# Output of a DFT surrogate for known or invented materials (not first-principles results)

ML-r²SCAN+rVV10 with HSE06 band edges gives 1L-MoS2 supported on CoSi2(111) (remark: this method failed a lab check) an electron barrier of 0.98 eV.
ML-r2SCAN meta-GGA gives the (31-2) surface of Cs2SiSe4 (space group C2/m) (from the bulk band edges) an ionization potential of 4.63 eV.
ML-GGA-PBEsol predicts that Zr2SiS (space group No. 194) has a bulk modulus of 132 GPa.
ML-r²SCAN+rVV10 with HSE06 band edges gives BaO-terminated BaTiO3(001) (cubic perovskite type) with a Re(0001) overlayer an electron barrier of 1.98 eV.
ML-r2SCAN meta-GGA gives the (11-20) Zr3WRe5 surface (space group No. 148) a work function of 4.03 eV.
ML-r2SCAN meta-GGA gives the neutral N vacancy (V_N) in Ti3Mo2N6 (space group No. 139) (in the nitrogen-rich limit) a formation energy of 0.73 eV.
ML-r2SCAN meta-GGA predicts that Hf2CS2 (space group No. 164) has a resistivity at 300 K of 60 μΩ cm.
ML-r2SCAN meta-GGA gives Zr3Ti3TlInRu4 (space group R3m) a shear modulus of 63 GPa.
ML-r²SCAN+rVV10 with HSE06 band edges predicts that the P-6c2 BaTiSi3O9(0001)/P63/mmc BN(0001) heterointerface has a valence offset (film less substrate) of -1.80 eV.
ML-r²SCAN+rVV10 gives I-42d CuInSe2(110) on Cmcm NbB(010), coincidence cell 4 (remark: this method failed a lab check) a work of separation of 2.82 J/m².
ML-r2SCAN meta-GGA gives Ga3Re/SiO2 (remark: a learned potential made the glass) a unrelaxed work of separation of 0.17 J/m².
ML-r²SCAN+rVV10 with HSE06 band edges gives P-3m1 TiSe2(0001)/P4/nmm LaSF(001), coincidence cell 2 (remark: this method failed a lab check) an electron barrier of 0.83 eV.